These calculated values have been blurred a little, so none is exact.

The short answer is that the approximate r²SCAN pair binding energy (Sn_{Ga}^{+} + O_{i}^{+} -> (Sn_{Ga}–O_{i})^{2+}, positive if bound) for an O self-interstitial adjacent to Sn substituting for Ga in beta-gallium oxide (C2/m) is about -0.7 eV.
In the case of substitutional Sb adjacent to substitutional As in silicon-I, the pair binding energy (E_F at midgap, positive if bound) from approximate HSE06 is -0.7 eV.
If you need the pair binding energy (Ti_{Hf}^{-} + H_{i}^{+} -> (Ti_{Hf}–H_{i})^{0}, positive if bound) for interstitial H adjacent to Ti substituting for Hf in monoclinic hafnium oxide, approximate PBE0 gives about 0.49 eV.
For a system consisting of the N vacancy adjacent to Ge substituting for Al in wurtzite aluminum nitride (P6_3mc), the approximate r²SCAN pair binding energy (Ge_{Al}^{+} + V_{N}^{-} -> (Ge_{Al}–V_{N})^{0}, positive if bound) is 2.71 eV.
For a system consisting of O substituting for N adjacent to C substituting for Si in beta-silicon nitride (remark: the host may rearrange around O_N(-1)), the approximate HSE06 pair binding energy (C_{Si}^{-} + O_{N}^{-} -> (C_{Si}–O_{N})^{2-}, positive if bound) is about 2.4 eV.
[approximate HSE06] The pair binding energy (E_F at the VBM, positive if bound) for Ge on Si's site next to a vacancy of C in 4H-SiC (P63mc) is 0.7 eV.
For the pair binding energy (E_F at the VBM, positive if bound) for the Al vacancy adjacent to Ca substituting for La in rhombohedral perovskite lanthanum aluminate (remark: the host may rearrange around Ca_La–v_Al(+1); a lower state of Ca_La–v_Al(+1) may be missing; the host may rearrange around v_Al(+2); a lower state of v_Al(+2) may be missing), the approximate HSE06 value is about 1.2 eV.
The predicted pair binding energy (O_{N}^{+} + V_{B}^{0} -> (O_{N}–V_{B})^{+}, positive if bound) for the B vacancy adjacent to O substituting for N in zinc-blende boron nitride, using approximate HSE06, is 0.92 eV.
In approximate HSE06, the pair binding energy (Mg_{B}^{-} + Si_{B}^{0} -> (Mg_{B}–Si_{B})^{-}, positive if bound) associated with Si substituting for B adjacent to Mg substituting for B in hexagonal boron nitride (remark: the host may rearrange around Mg_B–Si_B(-1)) is 0.83 eV.
Entry for interstitial H adjacent to Al substituting for Zn in cubic zinc telluride (F-43m): approximate HSE06 pair binding energy (E_F at the CBM, positive if bound) = about 0.7 eV.
If you need the pair binding energy (Cl_{O}^{+} + Li_{Zn}^{-} -> (Cl_{O}–Li_{Zn})^{0}, positive if bound) for Cl on O's site next to Li on Zn's site in wurtzite ZnO (P63mc) (remark: Li_Zn probably holds its hole too weakly here), approximate PBE0 gives about 1.18 eV.
For a system consisting of Ta substituting for Hf adjacent to Sr substituting for Hf in polar orthorhombic hafnium oxide (Pca2_1) (remark: some electrons of Sr_Hf–Ta_Hf(-5) may be the host's own; Sr_Hf–Ta_Hf(-5) may not be converged; some electrons of Ta_Hf(-3) may be the host's own), the approximate HSE06 pair binding energy (Sr_{Hf}^{2-} + Ta_{Hf}^{3-} -> (Sr_{Hf}–Ta_{Hf})^{5-}, positive if bound) is about -0.50 eV.
Next is S substituting for N adjacent to C substituting for Ga in wurtzite gallium nitride, where approximate HSE06 puts the pair binding energy (C_{Ga}^{+} + S_{N}^{+} + e⁻ -> (C_{Ga}–S_{N})^{+}, positive if bound) at 1.33 eV.
Within the approximate r²SCAN approximation, the pair binding energy (La_{Ca}^{+} + H_{i}^{-} -> (La_{Ca}–H_{i})^{0}, positive if bound) for La on Ca's site next to interstitial H in CaF2 (Fm-3m) takes the value about 0.89 eV.
The pair binding energy (Y_{Zr}^{-} + Y_{Zr}^{-} -> (Y_{Zr}–Y_{Zr})^{2-}, positive if bound) for Y substituting for Zr adjacent to Y substituting for Zr in zircon-type ZrSiO4, according to approximate PBE0, is -0.21 eV.
If approximate r²SCAN is used for the Hf vacancy adjacent to a Si antisite on the Hf site in zircon-type hafnium silicate, the resulting pair binding energy (Si_{Hf}^{0} + V_{Hf}^{0} -> (Si_{Hf}–V_{Hf})^{0}, positive if bound) is about 1.99 eV.
With approximate r²SCAN, the pair binding energy (B_{Ga}^{0} + N_{As}^{0} -> (B_{Ga}–N_{As})^{0}, positive if bound) for N substituting for As adjacent to B substituting for Ga in ZB gallium arsenide is -0.38 eV.
